Values estimated by a neural network for known or invented materials (not simulated directly).

ML-r2SCAN+rVV10 with HSE06 band edges run on TiN(001) on top of NaTaO3(001) (orthorhombic perovskite type) finished: Ec − EF at the interface = 0.0 eV
ML-r2SCAN+rVV10 with HSE06 band edges run on ML Bi2Se3 on a Pb(110) electrode (remark: this method failed a lab check) finished: Ec − EF at the interface = -0.8 eV
ML-r2SCAN with hybrid band edges run on amorphous Al0.5B0.5O1.29N0.14 on a 4H-SiC substrate (remark: a learned potential made the glass; this method failed a lab check) finished: conduction-band offset ΔEc (Al0.5B0.5O1.29N0.14 minus 4H-SiC) = 1.9 eV
ML-r2SCAN+rVV10 with HSE06 band edges run on SbSe2 [C2/m], N substituting for Se (NSe), in the growth that favours it most (remark: further charges may be stable) finished: defect formation energy at mid-gap = 2.9 eV
ML-HSE06 run on Nd4Si3S12 [R3c], antisite S on the Si sublattice (SSi) (remark: further charges may be stable; 4f levels left out) finished: (+1/0) charge transition level above the VBM = 1.1 eV
ML-HSE06 + SOC run on InGaN (In content 18.75%)/CdZnO (Cd content 12.5%) interface grown on Cd0.125Zn0.875O(10−10) (remark: this method failed a lab check) finished: conduction band offset of Cd0.125Zn0.875O with respect to In0.1875Ga0.8125N = -0.1 eV
ML-r2SCAN+rVV10 with HSE06 band edges run on Li(110) on top of TiO2(101) (anatase structure) finished: Ec − EF at the interface = 0.0 eV
ML-r2SCAN run on TaVC2 [P63/mmc], (10-10) surface finished: vacuum work function = 4.0 eV
ML-r2SCAN+rVV10 run on CsTbZnO3 [Cmcm], at 300 K finished: lattice thermal conductivity κ_pure of isotopically pure material = 4 W/(m K)
ML-HSE06 run on TaTi2InCu4O8 [P1], antisite Cu on the In sublattice (CuIn) (remark: further charges may be stable) finished: (0/-1) charge transition level above the VBM = 0.9 eV
ML-r2SCAN run on NaLi2La6Pd6 [Immm] finished: B0 = 49 GPa
ML-r2SCAN run on ZrTaN3 [Amm2] finished: E_form = -1.5 eV per atom
ML-HSE06 run on CuAlS2 [P-4m2], (112) surface, from the bulk band edges finished: VBM depth below vacuum = 6.1 eV
ML-r2SCAN+rVV10 run on monolayer PdSe2 on In(101) finished: unrelaxed interfacial cleavage energy = 0.6 J m⁻²
ML-r2SCAN run on Nd2O2Te (neodymium oxytelluride) [P-3m1], at 300 K finished: lattice thermal conductivity κ_pure of isotopically pure material = 11 W/(m K)
ML-r2SCAN run on Ni6RhZn [P4/mmm] finished: E_form = 0.0 eV per atom